Ti$_{2}$ZnAu$_{2}$Mg$_{4}$ (P$\bar{1}$) | ML-r2SCAN | sunlight absorbed by an opaque piece 39 %